Machine-learning estimates for real and hypothetical materials (not simulated directly).

When Ti3NbSb in P-1 is calculated with ML-HSE06+D3, the estimated bandgap is 0.00 eV.

We ran ML-G0W0 with spin-orbit coupling on Li3CdInSiNi2Te8 in P-3m1 and found that its estimated bandgap is 0.59 eV.